## Sm7Zr3Nb9ZnOs14 (#160), neutral Sm vacancy defect (v_Sm), in the samarium-rich limit
ML-DFT (r2SCAN) results
ΔEf without atomic relaxation: 3.83 eV

## Ti4C3N (#166), neutral C vacancy defect (v_C), in the carbon-rich limit
ML-DFT (r2SCAN) results
ΔEf without atomic relaxation: 1.62 eV

## YZn4Ge2 (#62), neutral Ge vacancy defect (v_Ge), in the germanium-rich limit
ML-DFT (r2SCAN) results
ΔEf without atomic relaxation: 1.26 eV

## CrZn12 (#204), neutral Cr vacancy defect (v_Cr), in the chromium-rich limit
ML-DFT (r2SCAN) results
ΔEf without atomic relaxation: 0.97 eV

## SrGeS3 (Pnma), neutral S vacancy, S-rich
ML-DFT (r2SCAN) results
ΔEf without atomic relaxation: 2.05 eV

## Pr2TiO5 (#62), neutral O vacancy defect (v_O), in the oxygen-rich limit
ML-DFT (r2SCAN) results
ΔEf without atomic relaxation: 6.2 eV

## Ir3Cr2Ru18 (#227), neutral Ir vacancy defect (v_Ir), in the iridium-rich limit
ML-DFT (r2SCAN) results
ΔEf without atomic relaxation: 2.49 eV

## Cs4CaBr6 (#167), neutral Cs vacancy defect (v_Cs), in the cesium-rich limit
ML-r2SCAN+rVV10 results
ΔEf without atomic relaxation: 5.01 eV

## YGaO3 (#185), neutral Ga vacancy defect (v_Ga), in the gallium-rich limit
ML-DFT (r2SCAN) results
ΔEf without atomic relaxation: 10.4 eV

## NdAlO3 perovskite (#167), neutral Nd vacancy defect (v_Nd), in the neodymium-rich limit
ML-DFT (r2SCAN) results
ΔEf without atomic relaxation: 15.2 eV

## BaNiIn4 (#63), neutral Ni vacancy defect (v_Ni), in the nickel-rich limit
ML-DFT (r2SCAN) results
ΔEf without atomic relaxation: 0.75 eV

## HfScRhGa (#216), neutral Ga vacancy defect (v_Ga), in the gallium-rich limit
ML-DFT (r2SCAN) results
ΔEf without atomic relaxation: 1.73 eV

## TlCa3InTe4 (#129), neutral Tl vacancy defect (v_Tl), in the thallium-rich limit
ML-DFT (r2SCAN) results
ΔEf without atomic relaxation: 0.61 eV

## SmIr2Ge2 (#129), neutral Ge vacancy defect (v_Ge), in the germanium-rich limit
ML-DFT (r2SCAN) results
ΔEf without atomic relaxation: 2.20 eV

## Sr3V4In3S12O5 (#88), neutral vanadium vacancy defect (Va_V), in the vanadium-rich limit
ML-DFT (r2SCAN) results
ΔEf without atomic relaxation: 10.3 eV

## Sr6AuN5 (#193), neutral Sr vacancy defect (v_Sr), in the strontium-rich limit
ML-DFT (r2SCAN) results
ΔEf without atomic relaxation: 5.5 eV